Machine-learning estimates, not calculations

Q: What does ML-predicted r2SCAN+rVV10 give for Ru (0001) in contact with Ta-ended Ta$_2$B (001) (CuAl2 type) (remark: this method has passed no lab check, and failed one on pairs that react)?
A: The work of separation W$_{sep}$ is 5.88 J m-2.

Task: estimate the ML-predicted r2SCAN+rVV10 result for tetragonal La$_2$O$_2$Te (103) covered by tetragonal Sn (110) (remark: this method failed a lab check: work of separation).
Answer: work of separation W$_{sep}$ 0.64 J m-2

Q: What does ML-predicted r2SCAN+rVV10 give for Fd-3m ZnCr2O4(110) on F-43m TiCoSb(110)?
A: The work of separation W$_{sep}$ is 2.48 J m-2.

Task: estimate the ML-predicted r2SCAN+rVV10 result for tetragonal ZrH$_2$ (101) covered by fcc Au (111).
Answer: work of separation W$_{sep}$ 2.28 J m-2

Q: What does ML-predicted r2SCAN+rVV10 give for orthorhombic PtGe$_2$ (101) covered by C15 YRh$_2$ (111)?
A: The work of separation W$_{sep}$ is 3.28 J m-2.

Q: What does ML-predicted r2SCAN+rVV10 give for cubic BAs (100) covered by tetragonal BaS$_3$ (001)?
A: The work of separation W$_{sep}$ is 1.16 J m-2.

Task: estimate the ML-predicted r2SCAN+rVV10 result for I-42d AgAlTe2(110) on Pnma GaO2H(100).
Answer: work of separation W$_{sep}$ 0.61 J m-2

Q: What does ML-predicted r2SCAN+rVV10 give for cubic SrPd$_2$ (100) covered by hexagonal Ta$_2$AlC (0001)?
A: The work of separation W$_{sep}$ is 3.38 J m-2.

Task: estimate the ML-predicted r2SCAN+rVV10 result for cubic Xe (110) covered by monoclinic TiS$_3$ (001).
Answer: work of separation W$_{sep}$ 0.15 J m-2

Task: estimate the ML-predicted r2SCAN+rVV10 result for cubic LiCl (100) covered by C15 HfMo$_2$ (100) (remark: this method failed a lab check: work of separation).
Answer: work of separation W$_{sep}$ 0.76 J m-2

Task: estimate the ML-predicted r2SCAN+rVV10 result for hexagonal Sc$_5$Si$_3$ (0001) covered by hexagonal Pt$_2$B (0001).
Answer: work of separation W$_{sep}$ 3.86 J m-2

Task: estimate the ML-predicted r2SCAN+rVV10 result for P213 CoSi(110) on Cc Ga2Se3(010) (remark: this method failed a lab check: work of separation).
Answer: work of separation W$_{sep}$ 0.95 J m-2

Q: What does ML-predicted r2SCAN+rVV10 give for tetragonal AuI (001) covered by tetragonal GeO$_2$ (100)?
A: The work of separation W$_{sep}$ is 0.21 J m-2.

Q: What does ML-predicted r2SCAN+rVV10 give for tetragonal W$_5$Si$_3$ (100) covered by δ-NbN (100)?
A: The work of separation W$_{sep}$ is 2.03 J m-2.

Task: estimate the ML-predicted r2SCAN+rVV10 result for P-3m1 TiSe2(0001) on Pm-3m RuAl(110).
Answer: work of separation W$_{sep}$ 1.59 J m-2

Task: estimate the ML-predicted r2SCAN+rVV10 result for monoclinic PbTi$_3$O$_7$ (001) covered by tetragonal CaMoO$_4$ (112).
Answer: work of separation W$_{sep}$ 0.89 J m-2

Q: What does ML-predicted r2SCAN+rVV10 give for trigonal CaCd$_2$P$_2$ (10$\bar{1}$1) covered by trigonal CaCd$_2$As$_2$ (0001)?
A: The work of separation W$_{sep}$ is 0.93 J m-2.

Task: estimate the ML-predicted r2SCAN+rVV10 result for hexagonal Nb$_4$AlC$_3$ (0001) covered by hexagonal PtSb (10$\bar{1}$0).
Answer: work of separation W$_{sep}$ 3.03 J m-2

Task: estimate the ML-predicted r2SCAN+rVV10 result for P63/mmc Mg(0001) on Pbcm PbO(100) (remark: this method failed a lab check: work of separation).
Answer: work of separation W$_{sep}$ 0.31 J m-2

Task: estimate the ML-predicted r2SCAN+rVV10 result for rhombohedral CaSnF$_6$ (11$\bar{2}$0) covered by cubic YPt$_3$ (111) (remark: this method failed a lab check: work of separation).
Answer: work of separation W$_{sep}$ 1.32 J m-2

Q: What does ML-predicted r2SCAN+rVV10 give for cubic YIr$_2$ (110) covered by rhombohedral Y$_2$C (0001)?
A: The work of separation W$_{sep}$ is 3.3 J m-2.

Q: What does ML-predicted r2SCAN+rVV10 give for rhombohedral KTbS$_2$ (10$\bar{1}$4) covered by orthorhombic LaAsTe (001)?
A: The work of separation W$_{sep}$ is 0.82 J m-2.

Q: What does ML-predicted r2SCAN+rVV10 give for I4/mmm Rb2CaH4(001) on Pnma LaBO3(101)?
A: The work of separation W$_{sep}$ is 0.4 J m-2.

Task: estimate the ML-predicted r2SCAN+rVV10 result for orthorhombic TcP$_3$ (100) covered by hexagonal YCu$_5$ (10$\bar{1}$0) (remark: this method failed a lab check: work of separation).
Answer: work of separation W$_{sep}$ 2.61 J m-2